Estimates for ideal, clean interfaces

PdCu₃(100) [Pm-3m]/TiIr₃(100) [Pm-3m] stack; estimated r2SCAN+rVV10; work of separation per unit area 5.2 J m⁻²
Rh₂P(100) [Fm-3m]/MgPd(111) [Pm-3m] stack; estimated r2SCAN+rVV10; work of separation per unit area 3.2 J m⁻²
TiRe(110) [Pm-3m]/TaRuSb(110) [F-43m] stack; estimated r2SCAN+rVV10 (remark: this method failed a lab check: work of separation); work of separation per unit area 5.1 J m⁻²
Nb₄AlC₃(0001) [P6₃/mmc]/TaRu(110) [P4/mmm] stack; estimated r2SCAN+rVV10; work of separation per unit area 5 J m⁻²
Ni₃Ge(100) [Pm-3m]/ZnO₂H₂(001) [P2₁2₁2₁] stack; estimated r2SCAN+rVV10 (remark: this method failed a lab check: work of separation); work of separation per unit area 1.7 J m⁻²
LaMg₃(100) [Fm-3m]/Si₃Ge(112) [P-4m2] [diamond structure (110)] stack; estimated r2SCAN+rVV10 (remark: this method failed a lab check: work of separation); work of separation per unit area 2.5 J m⁻²
LaAsTe(001) [Pnma]/Li₃P(10-10) [P6₃/mmc] stack; estimated r2SCAN+rVV10; work of separation per unit area 1.4 J m⁻²
LuIr₂(111) [Fd-3m]/InSb(111)A [F-43m] stack; estimated r2SCAN+rVV10 (remark: this method failed a lab check: work of separation); work of separation per unit area 2.5 J m⁻²
P4/mmm BaNb7O9(001) on I41/amd HfSiO4(110); estimated r2SCAN+rVV10 (remark: this method failed a lab check: work of separation); work of separation per unit area 0.9 J m⁻²
Nb₃B₂(100) [P4/mbm]/LiZn(110) [Fd-3m] stack; estimated r2SCAN+rVV10; work of separation per unit area 2.7 J m⁻²
CeO₂(111) [Fm-3m]/As₂Te₃(100) [C2/m] stack; estimated r2SCAN+rVV10; work of separation per unit area 0.3 J m⁻²
InF₃(0001) [R-3c]/CaCd₂P₂(10-11) [P-3m1] stack; estimated r2SCAN+rVV10; work of separation per unit area 0.8 J m⁻²
BaTiO₃(11-20) [R3m]/Sr₂Nb₂O₇(010) [Cmc2₁] stack; estimated r2SCAN+rVV10; work of separation per unit area 1 J m⁻²
I4/mcm Ta2Ni(101) on I4/mmm Pt2Si(100); estimated r2SCAN+rVV10; work of separation per unit area 4.6 J m⁻²
P6222 NbGe2(0001) on Fm-3m ThGe(100); estimated r2SCAN+rVV10; work of separation per unit area 2.6 J m⁻²
ScGe(111) [Cmcm]/Na(110) [Im-3m] stack; estimated r2SCAN+rVV10; work of separation per unit area 0.9 J m⁻²
Hf₃AlN(010) [Cmcm]/RbHgF₃(110) [Pm-3m] stack; estimated r2SCAN+rVV10 (remark: this method failed a lab check: work of separation); work of separation per unit area 4.1 J m⁻²
Pm-3m TiRe(100) on Cmc21 K2Se3(110); estimated r2SCAN+rVV10 (remark: this method failed a lab check: work of separation); work of separation per unit area 2.8 J m⁻²
NiB(111) [Cmcm]/RbF(100) [Fm-3m] stack; estimated r2SCAN+rVV10 (remark: this method failed a lab check: work of separation); work of separation per unit area 0.4 J m⁻²
TaNi₂(001) [I4/mmm]/NiSi₂(110) [Fm-3m] stack; estimated r2SCAN+rVV10; work of separation per unit area 4.1 J m⁻²
GeTe(100) [Fm-3m]/BeTe(100) [F-43m] stack; estimated r2SCAN+rVV10; work of separation per unit area 0.4 J m⁻²
PtSn(10-11) [P6₃/mmc]/WC(10-10) [P-6m2] stack; estimated r2SCAN+rVV10; work of separation per unit area 2.8 J m⁻²
LuRh₂(110) [Fd-3m]/NiCl₂(0001) [R-3m] stack; estimated r2SCAN+rVV10 (remark: this method failed a lab check: work of separation); work of separation per unit area 0.6 J m⁻²
Fm-3m Rh2P(100) on P-43m Cu3VSe4(100); estimated r2SCAN+rVV10 (remark: this method failed a lab check: work of separation); work of separation per unit area 2.1 J m⁻²